# A fitted model's guesses for known or invented materials (not simulated directly)

crystal, space group, case, functional, remark, result
Pt(111) on VC(001) (rock salt structure), -, -, ML-r2SCAN+rVV10, this method failed a lab check, work of adhesion (capped at twice the metal surface energy) 3.0 J/m²
CsSiF5, Imm2, -, ML-r2SCAN+U, -, estimated minimum direct band gap 7.9 eV
Zr3S2P, #194, -, ML-DFT (r2SCAN), -, reflectivity for light of wavelength 550 nm 67 %
SrPrAgTe3, #63, -, ML-r2SCAN+rVV10 and r2SCAN, -, binding energy of the hole polaron 22 meV
PdRh9Pt2, P4/mmm, -, ML-DFT (r2SCAN), -, ⟨ε_2^inter⟩ (800–2500 nm) 72
Ti2TaC2, #15, -, ML-DFT (r2SCAN), -, elastic constant C66 124 GPa
IrPt3B2, #12, -, ML-DFT (r2SCAN), -, elastic constant C66 85 GPa
U2B2C3, Pmmm, -, ML-DFT (r2SCAN), -, imaginary permittivity ε″ at 633 nm 17
LiSrP, #187, Pd at the P position, ML-r2SCAN+rVV10 with HSE06 band edges, further charges may be stable, donor level (0/+) below E_c 1.1 eV
NiPt4Al5, #123, -, ML-DFT (r2SCAN), -, ε_2^inter(2 eV) 5.7
Al2HfSe5, P3m1, -, ML-r2SCAN+rVV10, -, estimated E_g (with SOC) 1.0 eV
HfFeCuIn, #2, -, ML-DFT (r2SCAN), -, ε_2^inter(0.75 eV) 44
Ca2GaN2H, #62, -, ML-DFT (r2SCAN), -, elastic constant C12 48 GPa
MgAu2F8, #82, -, ML-DFT (r2SCAN), -, r2SCAN band gap without spin-orbit coupling 2.6 eV
amorphous Fe54B25Co21, -, -, ML-DFT (r2SCAN), a learned potential made the glass, average number of nearest neighbors per atom 12
Mg6Zn5Al, #65, -, ML-DFT (r2SCAN), -, ε_2^inter(3 eV) 8
SrZn2S2, #14, "(001) surface, from the bulk band edges", ML-DFT (r2SCAN), -, electron affinity χ 2.6 eV
CaTi2O4, #59, -, ML-r2SCAN+U and HSE06, -, ionic dielectric constant 9
Pt2Ga2Sr, I4/mmm, -, ML-DFT (r2SCAN), -, density of states at the Fermi level with spin-orbit coupling 0.44 per eV per atom
As6NiPt, #225, -, ML-DFT (r2SCAN), -, magnitude of the spin polarization at the Fermi level 6 %
MgMo2N2Se2, P-3m1, -, ML-hybrid DFT (HSE06), -, estimated minimum direct band gap 1.6 eV
La2Mg4MnMo3Pd12, R3m, -, ML-DFT (r2SCAN), -, cohesive energy of the solid 4.3 eV atom⁻¹
Hg6TeW3O15, #15, -, ML-r2SCAN+rVV10, -, phonon cutoff frequency 939 cm⁻¹
Sr5Ta2O10, #9, at 300 K, ML-DFT (r2SCAN), -, C_V per unit volume 2.2 MJ/(m³ K)